Surrogate-model predictions

## 3C-silicon carbide (space group F-43m, #216), Bi–F complex (BiSi–FSi)
ML-estimated HSE results
E_bind ((Bi_Si-F_Si)[+2] from Bi_Si[+1] + F_Si[+1], energy cost of separating the pair): 0.54 eV

## Si (silicon), Ge–Ti complex (GeSi–TiSi)
ML-estimated HSE results
E_bind ((Ge_Si-Ti_Si)[0] from Ge_Si[0] + Ti_Si[0], energy cost of separating the pair): 0.08 eV

## zinc-blende InP (space group F-43m), Sr on In's site next to interstitial K
ML-HSE results
E_bind (neutral defects, energy cost of separating the pair): 1.81 eV

## monoclinic ordered Hf0.5Zr0.5O2 (space group Pc, #7), Be–Ga complex (BeZr–GaHf), an ordered alloy
ML-HSE results
E_bind ((Be_Zr-Ga_Hf)[-1] from Be_Zr[0] + Ga_Hf[-1], energy cost of separating the pair): 0.9 eV

## ceria (CeO2) (space group Fm-3m, #225), Li–Sr complex (LiCe–SrCe)
ML-estimated HSE results
E_bind (neutral defects, energy cost of separating the pair): 1.37 eV

## MgO (magnesium oxide), Sn–Y complex (SnMg–YMg)
ML-HSE results
E_bind (neutral defects, energy cost of separating the pair): 0.79 eV

## α-tin monoxide, Be–H complex (Be_Sn–H_i)
surrogate HSE results
E_bind ((Be_Sn-H_i)[-1] from Be_Sn[-2] + H_i[+1], energy cost of separating the pair): 1.21 eV

## low quartz (silica), Zn–Li complex (Zn_Si–Li_i)
surrogate HSE results
E_bind ((Zn_Si-Li_i)[0] from Zn_Si[-1] + Li_i[+1], energy cost of separating the pair): 1.72 eV

## β-gallium oxide, Be–O complex (Be_Ga–O_i)
surrogate HSE results
E_bind ((Be_Ga-O_i)[0] from Be_Ga[-1] + O_i[+1], energy cost of separating the pair): 1.32 eV

## ferroelectric orthorhombic hafnium oxide, Si–Hf complex (Si_Hf–Hf_i)
estimated HSE results
E_bind ((Si_Hf-Hf_i)[0] from Si_Hf[0] + Hf_i[0], energy cost of separating the pair): 2.36 eV

## InGaZnO4 (space group P2/m), Ca on Ga's site next to a vacancy of In, an ordered alloy
ML-HSE results
E_bind ((Ca_Ga-V_In)[-4] from Ca_Ga[-1] + V_In[-3], energy cost of separating the pair): -0.76 eV

## quartz-type germanium dioxide, Si–Ti complex (SiGe–TiGe)
ML-HSE results
E_bind (neutral defects, energy cost of separating the pair): 0.01 eV

## ZnO (zinc oxide), Ca–Na complex (CaZn–NaZn)
ML-estimated HSE results
E_bind ((Ca_Zn-Na_Zn)[0] from Ca_Zn[0] + Na_Zn[-1] + h⁺, energy cost of separating the pair): 0.08 eV

## AlAs (aluminum arsenide), Ga–vacancy complex (GaAl–VAl)
ML-predicted HSE results
E_bind (EF at the VBM, energy cost of separating the pair): 0.03 eV

## beta-silicon nitride, P–Na complex (P_Si–Na_i)
ML-estimated HSE results
E_bind ((P_Si-Na_i)[-4] from P_Si[-3] + Na_i[-1], energy cost of separating the pair): 1.11 eV

## bixbyite In2O3 (space group Ia-3), C on O's site next to S on O's site
ML-HSE results
E_bind ((C_O-S_O)[+4] from C_O[+4] + S_O[0], energy cost of separating the pair): 0.36 eV

## rhombohedral perovskite lanthanum aluminate, Fe–vacancy complex (FeLa–VLa)
estimated HSE results
E_bind ((Fe_La-V_La)[+2] from Fe_La[+2] + V_La[0], energy cost of separating the pair): 0.62 eV

## wurtzite AlN (space group P63mc), C on Al's site next to P on N's site
ML-predicted HSE results
E_bind ((C_Al-P_N)[+4] from C_Al[+2] + P_N[+2], energy cost of separating the pair): 1.88 eV

## fluorite calcium fluoride, La–Si complex (LaCa–SiCa)
surrogate HSE results
E_bind ((La_Ca-Si_Ca)[-1] from La_Ca[+1] + Si_Ca[-2], energy cost of separating the pair): 1.3 eV

## bixbyite yttrium oxide, Ca–F complex (Ca_Y–F_i)
estimated HSE results
E_bind (neutral defects, energy cost of separating the pair): 0.97 eV

## 2H-tungsten diselenide, Ta–Ta complex (TaW–TaW)
estimated HSE results
E_bind ((Ta_W-Ta_W)[-1] from Ta_W[-1] + Ta_W[-1] + h⁺, energy cost of separating the pair): -0.15 eV

## θ-alumina, Zn–H complex (Zn_Al–H_i)
ML-HSE results
E_bind (EF at midgap, energy cost of separating the pair): 0.98 eV

## CuAu-I ordered In0.5Ga0.5As, K–Ni complex (KGa–NiIn), an ordered alloy
estimated HSE results
E_bind ((K_Ga-Ni_In)[-2] from K_Ga[-1] + Ni_In[-1], energy cost of separating the pair): 0.35 eV

## Ge (germanium), Sn–F complex (Sn_Ge–F_i)
surrogate HSE results
E_bind ((Sn_Ge-F_i)[+1] from Sn_Ge[0] + F_i[+1], energy cost of separating the pair): -0.02 eV

## zinc-blende GaAs (space group F-43m), F on As's site next to interstitial H
ML-HSE results
E_bind ((F_As-H_i)[-1] from F_As[0] + H_i[-1], energy cost of separating the pair): 1.51 eV

## h-BN (space group P63/mmc), Cu on B's site next to Zn on B's site
ML-estimated HSE results
E_bind ((Cu_B-Zn_B)[-1] from Cu_B[0] + Zn_B[-1], energy cost of separating the pair): 0.92 eV

## GaP (gallium phosphide), substitutional Cd impurity at the Ga site next to a vanadium interstitial defect
ML-HSE results
E_bind ((Cd_Ga-vanadium_i)[0] from Cd_Ga[-1] + vanadium_i[+1], energy cost of separating the pair): 0.64 eV

## GaSb (gallium antimonide), vacancy–C complex (V_Sb–C_i)
ML-estimated HSE results
E_bind (neutral defects, energy cost of separating the pair): 2.07 eV

## cubic C (carbon) (space group Fd-3m, #227), N–Pd complex (NC–PdC)
estimated HSE results
E_bind ((N_C-Pd_C)[-1] from N_C[0] + Pd_C[-1], energy cost of separating the pair): 3.96 eV

## tungstenite (tungsten disulfide) (space group P6_3/mmc, #194), N–F complex (N_S–F_i)
surrogate HSE results
E_bind (neutral defects, energy cost of separating the pair): 0.23 eV

## wurtzite GaN (space group P63mc), C on Ga's site next to Hf on Ga's site
ML-estimated HSE results
E_bind ((C_Ga-Hf_Ga)[+1] from C_Ga[+1] + Hf_Ga[+1] + e⁻, energy cost of separating the pair): 0.55 eV

## cubic BAs (space group F-43m), Ge on B's site next to Sn on B's site
surrogate HSE results
E_bind (neutral defects, energy cost of separating the pair): -0.55 eV